Estimates for ideal, clean interfaces

face-centered cubic Pb(100) on an oP10-CrB4(100) substrate was studied in estimated r²SCAN+rVV10, where its interfacial work of separation equals 2.32 J m⁻².
Pnma Co2Si(001) on Fm-3m Au(110) was studied in estimated r²SCAN+rVV10, where its interfacial work of separation equals 2.89 J m⁻².
Within estimated r²SCAN+rVV10, monoclinic Pt6Si5(001) on an orthorhombic Ni2Si(100) substrate is found to have an interfacial work of separation of 3.39 J m⁻².
Within estimated r²SCAN+rVV10, inverse perovskite Ti3AlN(110) on an orthorhombic InS(010) substrate (remark: this method failed a lab check: work of separation) is found to have an interfacial work of separation of 3.32 J m⁻².